POAs (P32, No. 145) was studied in ML-r2SCAN shifted to the HSE06 gap, where its direct optical absorption onset E_onset at 10 μm⁻¹ equals 3.3 eV.
TlNa2RhF6 (R-3, No. 148) was studied in ML-r2SCAN shifted to the HSE06 gap, where its direct optical absorption onset E_onset at 10 μm⁻¹ equals 5.0 eV.